# Predictions of a model fitted to DFT for real and hypothetical materials

1. Mn2TbCr3Se8 in R-3m, T = 300 K: ML-r2SCAN meta-GGA κ_L (isotopically pure) 6 W/(m·K)
2. YLuO3 in P63cm, temperature: 300: ML-r2SCAN meta-GGA average lattice thermal conductivity κ_L at 300 K without isotope scattering (Boltzmann transport equation, r2SCAN) 11 W/(m·K)
3. SnSiO3 in R-3, T = 300 K: ML-r2SCAN+rVV10 κ_L (isotopically pure) 28 W/(m·K)
4. Mg2Cr3ScS8 in R-3m, T = 300 K: ML-r2SCAN meta-GGA κ_L (isotopically pure) 15 W/(m·K)
5. CaAsOF5 in I41/amd, T = 300 K: ML-r2SCAN meta-GGA κ_L (isotopically pure) 2.3 W/(m·K)
6. CrIr3S6 in R3, temperature: 300: ML-r2SCAN meta-GGA average lattice thermal conductivity κ_L at 300 K without isotope scattering (Boltzmann transport equation, r2SCAN) 22 W/(m·K)
7. LuScIn2O6 in R3, T = 300 K: ML-r2SCAN meta-GGA κ_L (isotopically pure) 10 W/(m·K)
8. Cs8SnSb4 in Fd-3m, temperature: 300: ML-r2SCAN meta-GGA average lattice thermal conductivity κ_L at 300 K without isotope scattering (Boltzmann transport equation, r2SCAN) 0.4 W/(m·K)
9. Cd3OS2 in Fmmm: ML-r2SCAN+rVV10 average lattice thermal conductivity κ_L at 300 K without isotope scattering (Boltzmann transport equation, r2SCAN) 2.3 W/(m·K)
10. ZnCdSeS in P-1, temperature: 300: ML-r2SCAN meta-GGA average lattice thermal conductivity κ_L at 300 K without isotope scattering (Boltzmann transport equation, r2SCAN) 6 W/(m·K)
11. RuSe2F in C2/m, T = 300 K: ML-r2SCAN meta-GGA κ_L (isotopically pure) 12 W/(m·K)
12. RbNaCaI3Cl in Pnma, temperature: 300: ML-r2SCAN meta-GGA average lattice thermal conductivity κ_L at 300 K without isotope scattering (Boltzmann transport equation, r2SCAN) 0.4 W/(m·K)